formula & symmetry & system & functional & remark & result \\
\hline
RbLiBaCl$_{4}$ & P2$_{1}$/m & (10-1) face & ML-r2SCAN meta-GGA & - & surface energy γ 0.19 J m-2 \\
Mg$_{3}$Rh$_{2}$Si$_{3}$ & R3m & (11$\bar{2}$0)-oriented surface & ML-r2SCAN meta-GGA & - & surface energy γ 1.15 J m-2 \\
Co2F5 & P-1 & - & ML-r2SCAN+U & without LO-TO splitting & ω$_{max}$(Γ) 582 cm-1 \\
Al$_{18}$Ca$_{2}$Pt$_{6}$Si$_{2}$Y & I4/mmm & - & ML-r2SCAN meta-GGA & - & plasma frequency 4.02 eV \\
Sn & P63/mmc & dilute Zr solute & ML-r2SCAN meta-GGA & - & enthalpy of dissolution of the solute from its elemental form 0.99 eV \\
HfO$_{7}$Si$_{2}$Tl$_{2}$ & P2$_{1}$/m & - & ML-r2SCAN meta-GGA & - & formation energy from the elements -2.70 eV/atom \\
Ga$_{2}$NbRh$_{2}$V & Pm & - & ML-r2SCAN meta-GGA & - & electron effective mass 0.38 m0 \\
Sn(100)/LaInO$_{3}$(010) & - & - & ML-r2SCAN+rVV10 with HSE06 band edges & - & n-SBH 1.60 eV \\
IrLuO$_{6}$Rb$_{2}$ & Fm$\bar{3}$m & - & ML-r2SCAN meta-GGA & - & plasma frequency 1.79 eV \\
ZrAg/diamond(110) & - & - & ML-r2SCAN with HSE06 band edges & this method failed a lab check & n-SBH 4.37 eV \\
CaF$_{5}$Sm & Immm & - & ML-r2SCAN meta-GGA & - & electron effective mass 0.74 m0 \\
La$_{2}$ScTe$_{6}$Y & P2$_{1}$/c & at 300 K & ML-r2SCAN+rVV10 & - & lattice thermal conductivity without isotope scattering 1.01 W m-1 K-1 \\
amorphous Sn13S68Te19 & - & - & ML-r2SCAN meta-GGA & a learned potential made the glass & static relative permittivity ε$_{r}$ 11.8 \\
Re(0001)/LaGaO$_{3}$(120) & - & - & ML-r2SCAN+rVV10 with HSE06 band edges & - & n-SBH 2.26 eV \\
amorphous scandium titanium lanthanum zirconium oxide (Ti/(Sc+Ti+La+Zr) = 0.3, La/(Sc+Ti+La+Zr) = 0.22, Zr/(Sc+Ti+La+Zr) = 0.16) & - & - & ML-r2SCAN+rVV10 & a learned potential made the glass & density (d) 4.83 g cm⁻³ \\
NiSi/AlN(0001) & - & - & ML-r2SCAN with HSE06 band edges & this method failed a lab check & n-SBH 2.67 eV \\